README: all listed values are machine-learned estimates of what the stated method would give and should not be cited as calculations or measurements. Some random noise has been added.

ML-estimated r2SCAN | the Pt(111)/spinel-type MgGa2O4(001) interface with Ti at a coverage of 0.81 ML (remark: not checked against measurements) | work of separation after relaxation | 1.7 J/m²
We report the ML-estimated r2SCAN solute segregation energy (energy with the dopant at its preferred interface site less that with it in the semiconductor) for the ScCu (relaxed from COD 1523972)/Si(001) interface with Bi at a site normally held by Si (remark: an idealized interface) as about -0.89 eV.
Going by ML-estimated r2SCAN, the interface segregation energy (referenced to the dopant inside the semiconductor, negative if the best interface site attracts it) for a single Co interstitial sitting between the amorphous Y0.6B0.4O1.5 film and the Si(001) surface (remark: an idealized interface; a learned potential made the glass) should be about -0.2 eV.
For the complex binding energy (sum of the two neutral formation energies minus that of the neutral pair) for W on the Zn sublattice paired with substitutional Si on the Zn site at nearest-neighbour distance in zinc-blende ZnTe, the ML-estimated HSE06 value is 0.8 eV.
According to ML-estimated r2SCAN, the energy of segregation (dopant at the optimal interface site minus dopant in the semiconductor) for substitutional Sn at the buried interface of TaNi2 (relaxed from COD 1522278)-covered Si(111) (remark: an idealized interface) equals -0.57 eV.
The short answer is that the ML-estimated r2SCAN work of adhesion (energy per area to part the interface into relaxed surfaces, leaving the impurity where the energy is lower) for Sc(0001) deposited over H at an areal density of 11.5 nm^-2 on B-ended ZrB2(0001) (aluminium diboride structure) (remark: not checked against measurements) is 6.2 J/m2.
If you need the binding energy (separated minus paired, all defects neutral) for a defect pair in ZnS with the Ru-on-Zn substitution next to an extra F atom between lattice sites, ML-estimated HSE06 gives 3.58 eV.
For reference, the ML-estimated HSE06 total binding energy (neutral cluster relative to all its separate neutral parts, positive if bound) for a monovacancy with four Be substituted in its first shell in silicon is 5.8 eV.
Modelling the Cr(110)-on-α-MoB-type WB(112) interface carrying 1.3e15 atoms/cm² of Si (remark: not checked against measurements) with ML-estimated r2SCAN, one finds that the relaxed film-substrate work of separation is 3.0 J/m².
The ML-estimated HSE06 prediction for the neutral-state binding energy of a pair of adjacent defects in Si2N2O comprising one Li atom in an interstitial position and the Ta_Si substitutional defect is about 1.3 eV.
Based on ML-estimated HSE06, the complex binding energy (sum of the two neutral formation energies minus that of the neutral pair) for a single Al interstitial and C substituting for O on neighbouring sites in rhombohedral LaAlO3 is estimated at 5.0 eV.
Within ML-estimated r2SCAN, the interface segregation energy for one Mn atom in an interstitial position sitting between the Sb film and the Si(111) surface (remark: an idealized interface) comes to about -0.6 eV.
For the binding energy (drop in energy from two distant neutral defects to one neutral pair) for the 1NN complex of an interstitial Cu atom with Ru at an interstitial site in LaAlO3 (R-3c), the ML-estimated HSE06 value is 0.71 eV.
In this work, the neutral complex binding energy for ZrSiO4 (I41/amd) containing interstitial Fe and interstitial Ta as nearest neighbours at the ML-estimated HSE06 level is 0.32 eV.
As for the Ca-on-Ge substitution next to Co on a host lattice site in Ge (Fd-3m), the pair binding strength (energy by which the neutral pair lies below its separate neutral constituents) with ML-estimated HSE06 comes out at 1.5 eV.
ML-estimated r2SCAN+rVV10 predicts the relaxed work of separation (cost per unit area of detaching the film, with the impurity on the more favourable face) for rutile-type IrO2(101) covered first with H at 12.2 atoms per nm² and then with Cu(111) (remark: this method has passed no lab check, and failed one on pairs that react) to be 1.41 J/m².
For a system consisting of O on the Ge sublattice directly beside an extra Pt atom between lattice sites in SiGe, ordered as zinc blende (the real alloy is random), the ML-estimated HSE06 defect binding energy (pair and separate parts all uncharged, positive means bound) is 2.50 eV.
